Surrogate-model predictions

crystal	space group	system	functional	result
HZO	Pc, monoclinic	arsenic–vacancy complex (As_Zr–V_Hf), ordered alloy phase	ML-hybrid DFT (HSE06)	E_bind for (As_Zr-V_Hf)^{0} from As_Zr^{+1} + V_Hf^{-1} (isolated defects minus complex) 0.76 eV
diamond cubic Si	Fd-3m	Ru on Si's site next to interstitial C	surrogate hybrid DFT (HSE06)	E_bind for neutral defects (isolated defects minus complex) 1.83 eV
hafnium oxide	Pca21, orthorhombic	potassium–scandium complex (K_Hf–Sc_Hf)	ML-predicted hybrid DFT (HSE06)	E_bind for neutral defects (isolated defects minus complex) 1.02 eV
cubic indium oxide	-	boron–selenium complex (B_In–Se_O)	surrogate hybrid DFT (HSE06)	E_bind for Fermi level at the host's own trapped hole's level (isolated defects minus complex) 1.74 eV